A fitted model's guesses (not calculations)

ML-r2SCAN shifted to the HSE06 gap run on MgZnPtO4 (magnesium zinc platinum oxide) (space group P4_122, tetragonal) finished: direct absorption coefficient at 589 nm = 0.0 per μm
ML-DFT-r2SCAN run on Zr-Ir compound ZrIr3 (space group P6_3/mmc, hexagonal) finished: magnetic moment per atom = 0.000 μB per atom